Machine-learning estimates for materials that may not exist (not calculations):

Within ML-r2SCAN meta-GGA, CCo3Cu (space group Pm-3m, no. 221) is found to have a Debye temperature of 522 K. Within ML-r2SCAN meta-GGA, Rb2Mg5Si5 (space group Pmmm) is found to have a Debye temperature of 364 K. Bi3Ho3I8NO24Tm (space group Pna2_1, no. 33) was studied in ML-r²SCAN+U, where its Debye temperature equals 274 K. O7V2Zn2 (space group Fd-3m, no. 227) was studied in ML-r²SCAN+U, where its Debye temperature equals 602 K. Within ML-r²SCAN+U, Mg4O5Zn (space group C2/m, no. 12) is found to have a Debye temperature of 824 K. Within ML-r²SCAN+rVV10, AsScTe3 (space group P-31m, no. 162) is found to have a Debye temperature of 197 K. AlAsSn (space group P2_1/c, no. 14) was studied in ML-r2SCAN meta-GGA, where its Debye temperature equals 290 K. CuIrNb3PtTi3 (space group P-6, no. 174) was studied in ML-r2SCAN meta-GGA, where its Debye temperature equals 367 K. Within ML-r²SCAN+rVV10, Cu2Si (space group R-3m, no. 166) is found to have a Debye temperature of 360 K. Within ML-r²SCAN+U, FeKO8W2 (space group P-3, no. 147) is found to have a Debye temperature of 256 K. As4Cl2Sr3 (space group P2_1/c, no. 14) was studied in ML-r²SCAN+rVV10, where its Debye temperature equals 253 K. Within ML-r2SCAN meta-GGA, Ag2YIn9 (space group P4/mmm) is found to have a Debye temperature of 154 K. Within ML-r2SCAN meta-GGA, Mn2TiSe4 (space group C2/m) is found to have a Debye temperature of 283 K. Au2CuSe4Ti (space group P2/m, no. 10) was studied in ML-r²SCAN+rVV10, where its Debye temperature equals 182 K. In5LaMg (space group P4/mmm, no. 123) was studied in ML-r2SCAN meta-GGA, where its Debye temperature equals 201 K. Within ML-r2SCAN meta-GGA, Ce2In8Pd (space group P4/mmm, no. 123) is found to have a Debye temperature of 240 K. Ca2SeSnZn (space group F-43m, no. 216) was studied in ML-r²SCAN+rVV10, where its Debye temperature equals 253 K. Within ML-r²SCAN+rVV10, Al2Ba2CaSb4 (space group Pbcm, no. 57) is found to have a Debye temperature of 223 K. Within ML-r2SCAN meta-GGA, AuB3Ba4N6 (space group Im-3m, no. 229) is found to have a Debye temperature of 290 K. Al5Rh4Zn (space group P4/mmm, no. 123) was studied in ML-r2SCAN meta-GGA, where its Debye temperature equals 484 K. FFeO4Zn3 (space group I4/mcm, no. 140) was studied in ML-r²SCAN+U, where its Debye temperature equals 448 K. CMg3Pt (space group Pm-3m, no. 221) was studied in ML-r2SCAN meta-GGA, where its Debye temperature equals 409 K. AsNaO5V (space group P2_1/c, no. 14) was studied in ML-r²SCAN+U, where its Debye temperature equals 517 K. Within ML-r2SCAN meta-GGA, Cu5Ga7Sr (space group P2/m, no. 10) is found to have a Debye temperature of 336 K. HfPb2Sb3 (space group Cmcm) was studied in ML-r2SCAN meta-GGA, where its Debye temperature equals 180 K. AgK5O (space group C2/c, no. 15) was studied in ML-r2SCAN meta-GGA, where its Debye temperature equals 145 K. Within ML-r²SCAN+rVV10, La13GaSb2As9 (space group P-31m) is found to have a Debye temperature of 253 K. Within ML-r2SCAN meta-GGA, In2YZn4 (space group I4/mmm, no. 139) is found to have a Debye temperature of 256 K. Within ML-r2SCAN meta-GGA, In2Au2Mo3 (space group P-31m) is found to have a Debye temperature of 207 K. Within ML-r2SCAN meta-GGA, As2MgNi2Sr (space group P-3m1, no. 164) is found to have a Debye temperature of 354 K. Within ML-r2SCAN meta-GGA, Ba2Pd3Si (space group I4mm, no. 107) is found to have a Debye temperature of 179 K. As3La2NiRh4 (space group P-4m2, no. 115) was studied in ML-r2SCAN meta-GGA, where its Debye temperature equals 303 K.